Neural-network predictions for possibly hypothetical materials.

| crystal | symmetry | case | method | remark | result |
|---|---|---|---|---|---|
| Y2Ag4As2Se7S | P1 | - | ML-r2SCAN meta-GGA | - | modulus of rigidity 16.0 GPa |
| YCo9Al2 | P4/mbm | Co migration by the interstitial mechanism, path: the easiest | ML-r2SCAN on a learned potential's paths | - | migration energy 0.52 eV |
| YScSe3 | C2/m | Mg on Y's site | ML-DD-RSH-CAM | further charges may be stable | charge-state transition level (0/−) referenced to the VBM 0.05 eV |
| In0.5Ga0.5As0.5625Sb0.4375/In0.3125Al0.6875As0.8125Sb0.1875 on InP(001) | - | - | ML-HSE06+SOC | this method failed a lab check | CBO (In$_{0.3125}$Al$_{0.6875}$As$_{0.8125}$Sb$_{0.1875}$ relative to In$_{0.5}$Ga$_{0.5}$As$_{0.5625}$Sb$_{0.4375}$) 0.53 eV |
| orthorhombic SrAg$_2$F$_6$ | Cmcm | - | ML-r2SCAN meta-GGA | - | electronic dielectric constant 3.15 |
| amorphous Si63Zr33W4 oxynitride with 20% N | - | - | ML-r2SCAN with HSE06's shift | a learned potential made the glass; this method failed a lab check | predicted E$_{Tauc}$ 4.17 eV |
| CaLaFeWO6 | P21 | - | ML-r2SCAN+U and HSE06 | - | electronic dielectric constant 5.11 |
| tetragonal K$_2$GeCl$_4$ | I4/mmm | - | ML-r2SCAN+rVV10 | - | electron band mass 0.35 m₀ |
| crystalline CuIr/a-ZrO$_2$ | - | - | ML-r2SCAN meta-GGA | a learned potential made the glass | unrelaxed W$_{sep}$ 1.37 J/m^2 |
| orthorhombic Sr$_5$Al$_2$Pd$_{17}$ | Cmm2 | neutral vacancy on the Pd sublattice (V$_{Pd}$), Pd-rich | ML-r2SCAN meta-GGA | - | E$_{form}$ 0.46 eV |
| monoclinic Bi$_4$As$_4$O$_{11}$Se | Pc | - | ML-DD-RSH-CAM with spin-orbit coupling | - | predicted band gap E$_g$ 3.12 eV |
| orthorhombic OTi$_4$N$_5$ | Immm | - | ML-r2SCAN, quasi-harmonic to first order | - | r²SCAN orientation-averaged coefficient of linear thermal expansion at 300 K 9.2 ×10⁻⁶ K⁻¹ |
| triclinic C$_{24}$Rb$_{24}$O$_{18}$Mn$_2$ | P-1 | - | ML-r2SCAN+rVV10 | - | B$_0$ 23.9 GPa |
| amorphous Si48C52 at 2.430 g/cm³ | - | - | ML-r2SCAN+rVV10 | a learned potential made the glass | Young's modulus (Y) 213 GPa |
| monolayer PdSe2 on ZrC(100) | - | - | ML-r2SCAN+rVV10 with HSE06 band edges | this method failed a lab check | electron injection barrier 0.86 eV |
| triclinic SrScAgS$_2$Se | P1 | at 300 K | ML-r2SCAN+rVV10 | - | lattice contribution to thermal conductivity in the isotopically pure limit 1.12 W/m-K |
| orthorhombic SrFe$_3$NiSn$_3$ | Pmmn | - | ML-r2SCAN meta-GGA | - | unscreened plasma frequency 2.86 eV |
| CsSb4F13 | I-4 | Cs vacancy, in the growth that favours it most | ML-r2SCAN with HSE06 band edges | further charges may be stable | formation energy for E$_F$ in the middle of the band gap -0.18 eV |
| orthorhombic LiIn$_2$AsTeSe | Imm2 | substitutional F on the As site (F$_{As}$), in the growth that favours it most | ML-r2SCAN with HSE06 band edges | further charges may be stable | formation energy for E$_F$ in the middle of the band gap 1.82 eV |
| rhombohedral Ba$_2$AuSi(01-18) | R3m | - | ML-r2SCAN+rVV10 | - | E$_{vac}$ − E$_F$ 2.58 eV |
| monoclinic RuP$_4$(100) | P2$_1$/c | - | ML-r2SCAN meta-GGA | - | ionisation energy 5.20 eV |
| monoclinic TlPbCdBr$_5$ | P2$_1$/c | - | ML-DD-r2SCANH with spin-orbit coupling | - | predicted band gap E$_g$ 4.25 eV |
| amorphous SiO$_2$/HfO$_2$ interface modified by an oxide layer of 75 at.% Pb and 25 at.% P on a cation basis | - | - | ML-r2SCAN meta-GGA | a learned potential made the glass; this method failed a lab check; the HfO2 is largely crystalline | ΔV$_{th}$ -0.856 V |
| tetragonal SiV$_2$Nb$_2$(101) | I4/mmm | - | ML-r2SCAN meta-GGA | - | E$_{vac}$ − E$_F$ 3.96 eV |